Estimates, from a fitted model

Columns: ML-estimated fundamental gap [eV]; ML-estimated modulus of compression [GPa]; ML-estimated ε_∞; ML-estimated static dielectric constant; ML-estimated Debye temperature [K]
Ag2Mg3Se4 2.19, 51, 5.7, 10.8, 227
RhScTeO6 2.48, 181, 4.78, 12.8, 527
Be6Ge7 0.70, 87, 16.8, 23.3, 438
AgScSrTe3 1.09, 41.3, 8.9, 18.1, 188
In1.2Al0.8CdSe4 2.29, 36.9, 6.1, 9.8, 203
Nb2SiSe3.98S0.02 (P21/c) 0.67, 69, 13.9, 19.0, 270
Sn0.1Pb2.9O4 2.26, 39.5, 5.3, 21.3, 194
Tl2ZrCaSe4 (C2/c) 1.21, 34.9, 8.3, 36.3, 182
PbIn2Ag2S6 1.49, 50, 8.3, 24.8, 201
La2O0.03S2.97 2.78, 75, 6.6, 18.2, 295
ScAgSn2Se6 1.05, 41.8, 9.5, 18.1, 186
Cu0.8Ag0.2I (F-43m) 2.93, 34.1, 4.77, 6.6, 151
ZnDyLiSe3 2.34, 44.2, 6.1, 13.8, 235
K4As3 0.83, 19.2, 6.5, 10.6, 200
BiInMg2O5 3.22, 125, 4.33, 19.0, 421
AgRb3Si3Se8 2.37, 17.8, 4.59, 8.0, 159
CaZnSeO 3.46, 70, 4.73, 10.9, 315
Cs2Sn3(BiS5)2 1.83, 24.4, 6.6, 23.2, 191
Hf0.01In0.99Se 1.30, 31.5, 7.5, 10.1, 171
Sb2S0.22Se2.78 1.16, 29.4, 15.1, 84, 175
SmAgTe2 1.11, 45.4, 10.1, 18.5, 184
Nb4Cl3.22Br1.38O0.48 0.98, 45.8, 7.9, 12.0, 213
LiCd0.15Mg0.85As 1.45, 47.6, 7.4, 13.0, 393
As4K8Sn 0.75, 18.5, 6.0, 10.2, 187